1. Pb2OSe(10-14) [#166]: ML-r²SCAN+rVV10 surface energy 0.33 J/m²
2. Si19.6Y10.8Al9.6O40.8N19.2 glass: ML-r²SCAN (remark: a learned potential made the glass) predicted gap with tail states 3.54 eV
3. BiScSe3 [#160]: ML-r²SCAN+rVV10 (remark: without LO-TO splitting) highest zone-center phonon frequency 261 cm⁻¹
4. Fe11Co2Mg3 [Pm-3m]: ML-r²SCAN predicted band gap 0.00 eV
5. amorphous HfSiO4 with a crystalline Nb3YN4 metal gate: ML-r²SCAN (remark: a learned potential made the glass; this method failed a lab check) effective work function 3.89 eV
6. GeTeSeS glass (atomic ratio Ge:Te:Se:S = 11:10:60:19): ML-r²SCAN with HSE06's shift (remark: a learned potential made the glass; this method failed a lab check) predicted Tauc gap 1.46 eV
7. GeSb glass (atomic ratio Ge:Sb = 52:48): ML-r²SCAN+rVV10 (remark: a learned potential made the glass) Young's modulus 48.1 GPa
8. Cr2HfGeSe6 [#43]: ML-r²SCAN electronic permittivity by r2SCAN 12.8
9. Ni3RhCu2(100) [#15]: ML-GGA-PBEsol work function 4.95 eV
10. amorphous La0.7Er0.3O1.5/GaN insulator-semiconductor interface: ML-r²SCAN with hybrid band edges (remark: a learned potential made the glass; this method failed a lab check; 4f levels left out) electron barrier 1.61 eV
11. cubic Ti2C (100)/tetragonal Sr3SiO5 (101) stack: ML-r²SCAN+rVV10 (remark: this method failed a lab check) work of separation 1.80 J/m²
12. Co2GaGe2(10-1) [#15]: ML-r²SCAN work function 4.57 eV
13. SnSbSe glass (atomic ratio Sn:Sb:Se = 11:22:67): ML-r²SCAN+rVV10 (remark: a learned potential made the glass) density 5.09 g/cm³
14. MgBe4CuO6 [Pbcn], (001) surface: ML-r²SCAN surface energy 1.18 J/m²
15. NbPd3 on H-terminated diamond(001): ML-r²SCAN with HSE06 band edges (remark: this method failed a lab check) electron barrier 4.79 eV
16. Ta2Si on β-Ga2O3(-201): ML-r²SCAN interface energy -0.61 J/m²